All results below come from a machine-learned surrogate that estimates what the named method would give; none is a calculation or measurement. Some random noise has been added.

The estimated r²SCAN number for the segregation energy (minimum dopant energy over interface sites minus its energy within the semiconductor) of substitutional C on the Si site at the buried interface of ZrGe-covered Si (111) (remark: an idealized interface) is -1.7 eV.
What does estimated r²SCAN give for the solute segregation energy (energy with the dopant at its preferred interface site less that with it in the semiconductor) of substitutional Bi at the Si (111) face beneath a layer of Zr2Cu (remark: an idealized interface)? -1.0 eV.
At the estimated r²SCAN level, the best-site segregation energy for As on a host lattice site at the interface of SiGe (001) with an overlayer of Hf5Ga3 (relaxed from COD 1523286) (remark: an idealized interface) is about -1.11 eV.
The interfacial segregation energy that estimated r²SCAN assigns to the Pt_i defect at the junction of a-In0.8Nb0.2O1.7 and Si (001) (remark: an idealized interface; a learned potential made the glass) is -1.4 eV.
In the estimated r²SCAN description of the Cu_i defect at the buried interface of V2C (relaxed from COD 1533881)-covered Si (001) (remark: an idealized interface), the solute segregation energy (energy with the dopant at its preferred interface site less that with it in the semiconductor) is -1.2 eV.
In the estimated r²SCAN description of the In-on-Si substitution located at the Si (111)/LaRh3 boundary (remark: an idealized interface), the segregation energy (best interface site versus semiconductor bulk, negative values favour pile-up) is -1.94 eV.
Here the dopant segregation energy for the Hf_i defect placed at the VSi2-on-Ge (110) interface (remark: an idealized interface) is given by estimated r²SCAN as -3.50 eV.
Density functional theory with estimated r²SCAN puts the segregation energy (minimum dopant energy over interface sites minus its energy within the semiconductor) for the Na_i defect at the Si (001) face beneath a layer of ZrAg (relaxed from COD 1509569) (remark: an idealized interface) at -1.9 eV.
For a system consisting of the N-on-Si substitution placed at the a-Ca0.8Ge0.2O1.2-on-SiGe (001) interface (remark: an idealized interface; a learned potential made the glass), the estimated r²SCAN bulk-to-interface transfer energy (dopant energy at the best interface site minus that in the semiconductor) is about -1.9 eV.
Checked the estimated r²SCAN segregation energy (minimum dopant energy over interface sites minus its energy within the semiconductor) for the Pt2Sn3/Si (110) interface with the Fe_i defect (remark: an idealized interface) and got about -1.5 eV.
For reference, the estimated r²SCAN interfacial segregation energy (energy at the preferred interface site, taking the semiconductor interior as zero) for an extra Li atom between lattice sites at the boundary between Ge (111) and a film of Gd5Si3 (remark: an idealized interface) is about -0.61 eV.
Based on estimated r²SCAN, the solute segregation energy (energy with the dopant at its preferred interface site less that with it in the semiconductor) for Sb occupying one Si site at the Si (110) face beneath a layer of TaGe2 (remark: an idealized interface) is estimated at -1.3 eV.
Property: dopant segregation energy (best interface site relative to the semiconductor interior, negative if the interface is preferred); system: Pt on Si (001) with an extra Al atom between lattice sites at the interface (remark: an idealized interface); estimated r²SCAN value: -3.92 eV.
